# Values estimated by a neural network (not simulated directly)

Pd(111) (Fm-3m) contact to Ba2SnO4(001) (I4/mmm), coincidence cell 2 | ML-r²SCAN+rVV10 with HSE06 band edges (remark: this method failed a lab check) | Schottky barrier Φn 2.06 eV